# Surrogate-model predictions for possibly hypothetical materials

ML-r2SCAN+rVV10 gives amorphous Hf93Mg7 oxynitride with 15% N (remark: a learned potential made the glass) a density of 9.4 g/cm^3.
ML-HSE06 with spin–orbit coupling gives the Cd₀.₂₅Mg₀.₇₅S₀.₀₆₂₅Se₀.₉₃₇₅–InAs₁₋ₓPₓ (x = 0.75) heterointerface on a (001) InP substrate (remark: this method failed a lab check) a band offset VBM(Cd₀.₂₅Mg₀.₇₅S₀.₀₆₂₅Se₀.₉₃₇₅) − VBM(InAs₀.₂₅P₀.₇₅) of -1.2 eV.
ML-r2SCAN meta-GGA predicts that LaMnGe₃ (space group P6₃/mmc) has an enthalpy of formation of -0.5 eV per atom.
ML-r2SCAN+rVV10 predicts that C₁₃H₁₆AgIN₂ (space group P1̄) has a hole effective mass of 6 m0.
ML-r2SCAN meta-GGA gives Mo₇₀B₁₅C₁₅ metallic glass (remark: a learned potential made the glass) a density of 9.0 g/cm^3.
ML-HSE06 with spin–orbit coupling predicts that Al0.625Ga0.375As/In0.5Al0.125Ga0.375As on AlP0.75Sb0.25(001) (remark: this method failed a lab check) has a band offset VBM(Al₀.₆₂₅Ga₀.₃₇₅As) − VBM(In₀.₅Al₀.₁₂₅Ga₀.₃₇₅As) of -0.5 eV.
ML-HSE06 hybrid DFT predicts that amorphous Al52Mg38Si10 oxide (remark: a learned potential made the glass) has an estimated energy gap including band tails of 5.0 eV.
ML-r2SCAN+U+rVV10 gives K₃VBr₆ (space group P6₁22) a hole effective mass of 11 m0.
ML-r2SCAN+U predicts that In₃Ga₃Co₂O₁₂ (space group R3) has an ε∞ of 5.0.
ML-r2SCAN meta-GGA gives an amorphous SiO₂–HfO₂ dielectric stack incorporating a layer of W–Ca–O with cation fractions of 75% W and 25% Ca (remark: a learned potential made the glass; this method failed a lab check; the HfO2 is largely crystalline) a shift in threshold voltage of -0.37 V.
an ML model of a learned potential predicts that amorphous Se89La11 oxide has a density of 3.9 g/cm^3.
ML-HSE06 with spin–orbit coupling gives the MgSe₁₋ₓTeₓ (x = 0.25)–InₓAl₁₋ₓAs (x = 0.625) heterointerface on a (001) Hg₀.₃₁₂₅Mg₀.₆₈₇₅Se substrate (remark: this method failed a lab check) a band offset VBM(MgSe₀.₇₅Te₀.₂₅) − VBM(In₀.₆₂₅Al₀.₃₇₅As) of -1.0 eV.